ML-r²SCAN gives Na₁₀PrSi₁₂ (I4̄3m) an effective mass of electrons of 0.86 mₑ.